Estimated by a model fitted to DFT

crystal & space group & case & theory & remark & result \\
\hline
monoclinic HfO2 & P21/c & B on Hf's site next to a vacancy of Hf & ML-estimated HSE06 & - & association energy (> 0 is attractive) for Fermi level in the middle of the gap 0.41 eV \\
theta-aluminum(III) oxide & - & defect pair of antimony at the aluminum position and phosphorus at the aluminum position & estimated HSE06 & shallow levels aren't counted & transition level (2+/0) above E_v 4.21 eV \\
4H-carborundum & - & defect pair of an interstitial copper atom and beryllium at the silicon position & ML-estimated HSE06 & - & association energy (> 0 is attractive) for Be(Si) (q = -1) + Cu(i) (q = +1) ⇌ (Be(Si)-Cu(i)) (q = 0) 1.7 eV \\